zirconium hafnium oxynitride glass (Zr$_{0.7}$Hf$_{0.3}$O$_{1.128}$N$_{0.581}$) / ML-r2SCAN meta-GGA (remark: a learned potential made the glass) / static dielectric constant 26.9
Y2O3 in R-3c, (01-12) surface, from the bulk band edges / ML-r2SCAN meta-GGA / IP 5.28 eV
Y-Ag-In compound Y$_{5}$AgIn$_{4}$ in P4/mmm, tetragonal / ML-r2SCAN meta-GGA / bulk modulus B 63 GPa
Y$_{2}$As$_{3}$O$_{6}$ in P1, triclinic / ML-r2SCAN meta-GGA / hole effective mass m$_{p}$* 1.33 m_e
Mg2Sn2N3P in C2 / ML-r²SCAN+rVV10 / m$_{e}$* 0.170 m_e
1L-PbI$_{2}$ supported on Cu$_{3}$Au(111) / ML-r²SCAN+rVV10 / unrelaxed work of adhesion 0.39 J/m^2
W2Mn3Ge in P63/mmc, neutral W vacancy, W-rich / ML-r2SCAN meta-GGA / defect formation enthalpy ΔH$_{f}$ 2.14 eV
Ir$_{2}$TiSi (iridium titanium silicide) in Fm$\bar{3}$m, cubic, (110) facet / ML-r2SCAN meta-GGA / work function 4.40 eV